Surrogate-model predictions

compound	symmetry	case	theory	result
m-HfO2	-	indium substituting for hafnium complexed with interstitial carbon	estimated HSE06	pair binding energy for In_Hf (q = -1) + C_i (q = -3) ⇌ (In_Hf-C_i) (q = -4) (energy cost of separating the pair) -0.39 eV
4H-SiC	-	silicon-on-carbon antisite defect complexed with interstitial iron	surrogate HSE06	pair binding energy for Fermi level at the conduction band minimum (energy cost of separating the pair) 0.35 eV
θ-Al2O3	-	germanium diffusing interstitially, q = +2	ML-predicted r2SCAN	migration barrier 0.86 eV
monoclinic ZrO2	P2_1/c, monoclinic	calcium substituting for zirconium complexed with interstitial vanadium	surrogate HSE06	pair binding energy for neutral pair from neutral constituents (energy cost of separating the pair) 6.03 eV